# Values estimated by a neural network for known or invented materials

We ran ML-r²SCAN+U on Mn₂TeO₆ (P321) and found that its magnetization M is 0.805 Bohr magnetons per atom. When SrYIn (P63/mmc) is calculated with ML-r2SCAN, the single-crystal elastic constant C12 is 26 GPa.